Surrogate-model predictions

Crystal, Space group, Case, Theory, Eb (positive = bound) for neutral pair from neutral constituents [eV]
α-Al2O3, R-3c, Fe on Al's site next to N on O's site, ML-HSE06, 0.58